Formula, Space group, Functional, Remark, Estimated band gap Eg [eV]
SrCa3Bi4Sb12, P-6m2, ML-DFT-HSE06, -, 0.0
Pd2Hf9Si, "P4/mmm, #123", ML-DFT-HSE06, -, 0.0
KInCl4, P21/c, ML-DFT-HSE06, -, 5.1
ZnP2N4, "Fd-3m, #227", ML-DD-RSH-CAM, -, 5.4
YAuGe, P63mc, ML-DFT-HSE06, -, 0.0
ZrSr4GeO8, "P2_1/c, #14", ML-DD-RSH-CAM with spin-orbit coupling, -, 7.0
Y8TaNiSe6, P2/c, ML-DFT-HSE06, -, 0.0
ZrCeP2O6, "R3, #146", ML-DFT-HSE06, -, 1.8
AlLiO2, "Cmc2_1, #36", ML-DD-RSH-CAM with spin-orbit coupling, -, 9.3
C24H24N10Bi2As, "P-1, #2", ML-DFT-HSE06, -, 2.2
SrY3As4Rh5, P6mm, ML-DFT-HSE06, -, 0.0
Cu2Ra3H8, "R-3m, #166", ML-DFT-HSE06, -, 2.6
TeHfO4, C2, ML-DD-r2SCANH with spin-orbit coupling, -, 5.0
KSbO2, "Ima2, #46", ML-DFT-HSE06, -, 3.1
Zn2Al2O5, Cmcm, ML-DFT-HSE06, -, 4.1
VBaK2B5O12, "P2_1, #4", ML-DFT-HSE06, -, 4.8
HgCdBe2S4, I-42m, ML-DFT-HSE06, -, 2.8
CaSi2B2O8, "Pnma, #62", ML-DD-r2SCANH with spin-orbit coupling, -, 10.1
Ni3Cr2TiAs6O24, "R3, #146", ML-DFT-HSE06, -, 0.6
CaBa3Si2O8, "P-3m1, #164", ML-DD-RSH-CAM with spin-orbit coupling, -, 8.3
PaCaRb7KTe7, "P2/m, #10", ML-DFT-HSE06, -, 2.2
YbBaF5, "C2/c, #15", ML-DFT-HSE06, -, 6.5
AcCaIO6, P312, ML-DFT-HSE06, -, 4.5
RaC2O4·H2O, "C2/m, #12", ML-DFT-HSE06, -, 4.9
MnCsPO3F3, "C222_1, #20", ML-DFT-HSE06, -, 3.4
Nd10Bi3Se6S5, P-3m1, ML-HSE06 with spin-orbit coupling, 4f levels left out, 0.0
TiNaBO4, "I-4, #82", ML-DFT-HSE06, -, 5.9
CuScNaKSe3, "I4_1/amd, #141", ML-DFT-HSE06, -, 1.8
Cu10Se4S3Br3, Cm, ML-DFT-HSE06, -, 0.0
Nb4KO5F, "P4/mmm, #123", ML-DFT-HSE06, -, 0.0
Bi2SnPd2, "P2_1/m, #11", ML-DFT-HSE06, -, 0.0
CoBHf, P-6m2, ML-DFT-HSE06, -, 0.0